# Machine-learning estimates for real and hypothetical materials (not calculations)

ML-r2SCAN meta-GGA gives Mo3NbAl2C2 [P3m1] a bulk modulus K of 208 GPa.